To the reader: each result here is what a machine-learned model estimates the named functional would give, not a calculation or measurement. Some random noise has been added.

For the Nb interstitial with the Hf-on-Si substitution as its nearest neighbour in SiGe, ordered as zinc blende (the real alloy is random), ML-estimated HSE06 gives the complex binding energy (sum of the two neutral formation energies minus that of the neutral pair) as about 1.1 eV.
For reference, the ML-estimated HSE06 binding energy (drop in energy from two distant neutral defects to one neutral pair) for the In-on-Si substitution as a nearest neighbour of Au at an interstitial site in silicon is 1.18 eV.
Based on ML-estimated HSE06, the binding energy (energy released when two neutral defects form a neutral pair) for an interstitial S atom with a single O interstitial as its nearest neighbour in Si (Fd-3m) is estimated at 0.56 eV.
Based on ML-estimated HSE06, the binding energy (drop in energy from two distant neutral defects to one neutral pair) for C on a host lattice site as a nearest neighbour of a substitutional Pt atom in germanium is estimated at 0.01 eV.
Evaluating the vacancy-dopant cluster binding energy (amount by which the neutral cluster lies below all its isolated neutral parts) for a dopant-vacancy complex of composition Sb2C2V in Si with ML-estimated HSE06 gives 4.2 eV.
